Rough figures, taken from calculations and perturbed at random

According to approximate HSE06, the F_O-F_O pair in rutile TiO2 (P42/mnm) (remark: sensitive to the host's soft mode) has a complex binding energy with E_F at mid-gap of -0.28 eV.
According to approximate HSE06, Zn replacing an Al atom next to a vacancy on the N site in wurtzite AlN (P63mc) has a binding energy of the pair in charge state -1 of 0.28 eV.
According to approximate HSE06, P replacing a C atom paired with S replacing a C atom in diamond has a complex binding energy for total charge -1 of 2.18 eV.
According to approximate HSE06, a nearest-neighbor pair of substitutional Se on the Si sublattice and N at a Si site in diamond cubic Si (Fd-3m) has a pair binding energy for a Fermi level at the valence band's top of 1.63 eV.
At the approximate HSE06 level, the Hf_Al substitutional defect adjacent to one Hf atom in place of a host Al atom in θ-Al2O3 (C2/m) shows a complex binding energy, Hf_Al(0) + Hf_Al(0) → Hf_Al–Hf_Al(0) of 0.65 eV.
At the approximate HSE06 level, the nearest-neighbour pair of S on the O sublattice and the N-on-O substitution in α-quartz SiO2 (remark: the host may rearrange around N_O–S_O(+2)) shows a binding energy (positive if they attract) (N_O(+1) + S_O(+1) → N_O–S_O(+2)) of 1.53 eV.
At the approximate HSE06 level, the P_Si-V_N pair in beta-Si3N4 (P63/m) (remark: P_Si–v_N can rearrange into a lower defect) shows a binding energy with pair and constituents neutral of 4.25 eV.
At the approximate HSE06 level, a complex of one C atom in place of a host N atom and a single N vacancy at nearest-neighbour separation in zinc-blende BN (remark: C_N–v_N can rearrange into a lower defect; v_N can rearrange into a lower defect) shows a complex binding energy for total charge 0 of 1.26 eV.
At the approximate HSE06 level, Si on As's site next to a vacancy of As in zinc-blende GaAs (remark: v_As can rearrange into a lower defect) shows a pair binding energy at total charge -2 of -0.24 eV.
At the approximate HSE06 level, the Si-on-C substitution immediately neighbouring the Ge-on-Si substitution in 4H-SiC (P63mc) (remark: Ge_Si–Si_C(0) can rearrange into a lower defect) shows a binding energy at E_F = mid-gap of -0.11 eV.
At the approximate HSE06 level, a nearest-neighbor pair of gallium at a zinc site and an aluminum atom occupying a zinc site in wurtzite ZnO shows a charge-neutral pair binding energy of -0.12 eV.
According to approximate HSE06, Si on the Ga sublattice directly beside one Si atom in place of a host Ga atom in zinc-blende GaP has a binding energy, neutral complex from neutral partners of -0.48 eV.
According to approximate HSE06, the F_N substitutional defect with the F interstitial as its nearest neighbour in hexagonal GaN (remark: F_i can rearrange into a lower defect) has a binding energy with pair and constituents neutral of 4.24 eV.
At the approximate HSE06 level, an empty O lattice site with a vacancy on the Ge sublattice as its nearest neighbour in quartz-type GeO2 (remark: v_Ge–v_O can rearrange into a lower defect; v_Ge can rearrange into a lower defect) shows a binding energy of the +1 complex of 4.06 eV.
At the approximate HSE06 level, the nearest-neighbour configuration of N on the O sublattice and the N_O substitutional defect in monoclinic HfO2 (P21/c) shows a binding energy (positive if they attract) (N_O(-1) + N_O(+2) → N_O–N_O(+1)) of 2.47 eV.
According to approximate HSE06, the Ta_Sn-V_Sn pair in rutile SnO2 (remark: Ta_Sn–v_Sn can rearrange into a lower defect; v_Sn(-4) may not be converged; v_Sn can rearrange into a lower defect) has a binding energy for E_F pinned at the conduction band's bottom of 3.25 eV.
At the approximate HSE06 level, an O_i interstitial beside Zr on the In site in bixbyite In2O3 (Ia-3) shows a binding energy (positive if they attract) (Zr_In(+1) + O_i(-2) → Zr_In–O_i(-1)) of 1.02 eV.
According to approximate HSE06, a complex of B at a site normally held by Mg and substitutional Na on the Mg site at nearest-neighbour separation in rock-salt MgO has a pair binding energy for a Fermi level at mid-gap of 0.88 eV.
According to approximate HSE06, a single Cl atom replacing O in the first coordination shell of substitutional Sn on the Ga site in β-Ga2O3 has a binding energy of the neutral pair of -0.83 eV.
At the approximate HSE06 level, the 1NN complex of the W monovacancy with interstitial H in 2H-WSe2 shows a neutral complex dissociation energy of 2.19 eV.
At the approximate HSE06 level, the first-neighbour pair formed by Ga substituting for Ge and N at a site normally held by Ge in alpha-Ge shows an energy released by the reaction Ga_Ge(-1) + N_Ge(0) → Ga_Ge–N_Ge(-1) of 0.77 eV.
According to approximate HSE06, substitutional aluminum on the silicon sublattice paired with nitrogen in place of one oxygen atom in HfSiO4 (I41/amd) has an energy released by the reaction Al_Si(-1) + N_O(-1) → Al_Si–N_O(-2) of -1.08 eV.
At the approximate HSE06 level, the Be_Ga substitutional defect and Si substituting for In side by side in CuAu-type InGaAs2 (an ordered alloy) shows a binding energy (positive if they attract) (Be_Ga(-1) + Si_In(+1) → Be_Ga–Si_In(0)) of 0.31 eV.
At the approximate HSE06 level, a H interstitial beside the Sc vacancy in cubic Sc2O3 (Ia-3) shows a binding energy of the complex formed via v_Sc(-1) + H_i(+1) → v_Sc–H_i(0) of 2.09 eV.
At the approximate HSE06 level, aluminum in place of one lanthanum atom paired with substitutional germanium on the lanthanum sublattice in A-La2O3 shows a charge-neutral pair binding energy of 0.44 eV.
At the approximate HSE06 level, a Cl_O substitution next to La replacing a Zr atom in monoclinic ZrO2 (remark: the host may rearrange around Cl_O(+3); the host may rearrange around La_Zr(+1)) shows a charge-conserving binding energy for Cl_O(+3) + La_Zr(+1) → Cl_O–La_Zr(+4) of 0.47 eV.
According to approximate HSE06, the nearest-neighbour pair of the Ca_Y substitutional defect and the Ge-on-Y substitution in bixbyite Y2O3 (remark: some electrons of Ca_Y–Ge_Y(-4) may be the host's own; some electrons of Ge_Y(-3) may be the host's own) has a complex binding energy, Ca_Y(-1) + Ge_Y(-3) → Ca_Y–Ge_Y(-4) of -0.15 eV.